Machine-learning estimates, not calculations

compound & symmetry & case & method & result \\
\hline
4H-silicon carbide & P6_3mc, No. 186 & Mn_{i}-F_{C} pair & surrogate DFT-HSE06 & pairing energy (positive if bound) for EF = Ev + Eg/2 1.26 eV \\
m-hafnium oxide & - & Mg_{Hf}-Lu_{Hf} pair & ML-DFT-HSE06 & pairing energy (positive if bound) for (Lu_{Hf}-Mg_{Hf})[3-] from Lu_{Hf}[1-] + Mg_{Hf}[2-] -0.33 eV \\